According to ML-DFT-HSE06, calcium barium molybdenum oxide (CaBaMo2O8) in C2/m, #12 has a predicted band gap E$_{g}$ of 5.62 eV.

At the ML-DFT-HSE06 level, monoclinic Ba$_{3}$FeO$_{3}$As in #4 shows a predicted band gap E$_{g}$ of 2.00 eV.

At the ML-DFT-HSE06 level, orthorhombic Ge$_{4}$Se$_{7}$F$_{2}$ in #20 shows a predicted band gap E$_{g}$ of 2.53 eV.

At the ML-G0W0 with spin-orbit coupling level, tetragonal NbGaO$_{4}$ in #109 shows a predicted band gap E$_{g}$ of 3.80 eV.

According to ML-DFT-HSE06, monoclinic Rh$_{4}$Mg$_{9}$Ba$_{3}$O$_{20}$ in #9 has a predicted band gap E$_{g}$ of 1.06 eV.

At the ML-DD-r2SCANH with spin-orbit coupling level, tetragonal Ga$_{2}$CdS$_{4}$ in #82 shows a predicted band gap E$_{g}$ of 3.87 eV.

According to ML-DFT-HSE06, tetragonal Sc$_{4}$Pu$_{2}$Li$_{3}$Br$_{18}$ in #129 has a predicted band gap E$_{g}$ of 0.20 eV.

At the ML-DFT-HSE06 level, Ba3Ti2O6 in I4/mmm shows a predicted band gap E$_{g}$ of 0.00 eV.